These calculated values have been blurred a little, so none is exact

{"formula": "theta-alumina", "sg": "No. 12", "case": "Al vacancy", "xc": "approximate HSE06 hybrid DFT", "remark": "v_Al(-3) may not be converged", "(2-/3-) charge transition level above the VBM [eV]": 2.69}